formula; space group; functional; frequency of the most intense IR-active phonon [cm-1]
Sr₃TeO₆ (tristrontium tellurate); R3̄; ML-DFT (r2SCAN); 456
CaAg2O4; P4/mnc; ML-DFT (r2SCAN); 573